Estimates for ideal, clean interfaces

{"compound": "orthorhombic Fe3Al2Si4(010) on monoclinic NbTe2(20-1)", "method": "surrogate r2SCAN+rVV10", "work of separation per unit area [J/m2]": 1.4}